# Estimates from a network trained on simulations for possibly hypothetical materials (not calculations)

ML-r2SCAN+rVV10 gives the (312) surface of GaB4As5 in I-4 (from the bulk band edges) an E_vac − E_VBM of 5.03 eV.

ML-r2SCAN with HSE06 band edges gives interstitial Cu in AgCu3O2 in R-3m (remark: further charges may be stable) a (+1/0) charge transition level above the VBM of 1.50 eV.

an ML model of the study of adsorption in HSE06 (starting from r2SCAN's structures) predicts that the (10-10) surface of Nb3Se4 in P63/m has a ΔE_ads(H2O) at the HSE06 level of -1.21 eV.

ML-DFT (r2SCAN) predicts that a-W0.54Bi0.32Zn0.08Si0.06O2.3 (remark: a learned potential made the glass) has a low-frequency dielectric constant of 14.7.

ML-DFT (r2SCAN) gives a (10-14)-oriented LaZr4S8 surface in R-3m a surface formation energy of 0.51 J m⁻².

ML-DFT (r2SCAN) gives Sr3La2Mg3Mo2N10 in R3 a heat of formation of -1.11 eV per atom.

ML-DFT (r2SCAN) gives a neutral O vacancy (V_O) in Hf3Mn3CrB12O4 in P-3m1 (in the oxygen-rich limit) a defect formation enthalpy ΔHf of 5.10 eV.

ML-DFT (r2SCAN) gives Hf4TiN4 in I4/m a predicted Eg of 0.00 eV.

ML-r2SCAN with hybrid band edges gives the GaN–Ba0.6Ti0.4O1.4 interface (remark: a learned potential made the glass; this method failed a lab check) a conduction band offset (CBO, barrier for electrons) of 1.81 eV.

ML-DD-RSH-CAM predicts that a Li atom occupying a Sr lattice site (Li_Sr) in SrBe2N2 in I4/mcm (remark: further charges may be stable) has a (0/−1) charge transition level above the VBM of 0.93 eV.

ML-DFT (r2SCAN) predicts that BiPtTe in P-3m1 has a Drude plasma energy ħΩ_p of 4.34 eV.

ML-r2SCAN+rVV10 with HSE06 band edges predicts that I-43m Li3NbO4(100) on P212121 Rb2S5(001) has a valence band offset ΔEv (positive if lower in Rb2S5) of -1.98 eV.